Approximate values from a learned model for possibly hypothetical materials:

lanthanum sesquicarbide (C2/m, No. 12) / ML-HSE06 / estimated VBM–CBM gap: 0.0 eV